Surrogate-model predictions

C-site Ta with an adjacent C vacancy carrying total charge 0 in 3C-SiC was studied in surrogate r2SCAN, where its migration barrier equals 5.17 eV.